Calculated results with some random noise added

- monoclinic ZrO2, Ba atom occupying a Zr site: approximate HSE06 (remark: the host may rearrange around Ba_Zr(+1); a lower state of Ba_Zr(+1) may be missing; the host may rearrange around Ba_Zr(0)) energy of the +1/0 transition below the conduction band bottom 4.94 eV